amorphous Co0.71Zr0.17W0.12 | ML-DFT-r2SCAN (remark: a learned potential made the glass; the modulus is about 15% above a fully relaxed glass's) | E-modulus 146 GPa
amorphous Sr89Sc11 oxynitride with 47% N | ML-r2SCAN+rVV10 (remark: a learned potential made the glass) | E-modulus 45 GPa
amorphous C81B10N9 at 2.510 g/cm³ | ML-r2SCAN+rVV10 (remark: a learned potential made the glass) | E-modulus 344 GPa
amorphous Ga–Sb–Te–Se (20 at.% Ga, 20 at.% Sb, 10 at.% Te and 50 at.% Se) | ML-r2SCAN+rVV10 (remark: a learned potential made the glass) | E-modulus 25 GPa
amorphous Ge0.51Te0.17Se0.32 | ML-r2SCAN+rVV10 (remark: a learned potential made the glass) | E-modulus 31 GPa
amorphous Zn0.58In0.42O1.21 | ML-r2SCAN+rVV10 (remark: a learned potential made the glass) | E-modulus 99 GPa
amorphous B-H-C-N (29 at.% H, 15 at.% C and 10 at.% N, balance B, 3.464 g/cm3) | ML-r2SCAN+rVV10 (remark: a learned potential made the glass) | E-modulus 644 GPa
amorphous Si-H-N (15 at.% H and 9 at.% N, balance Si, 2.501 g/cm3) | ML-r2SCAN+rVV10 (remark: a learned potential made the glass) | E-modulus 124 GPa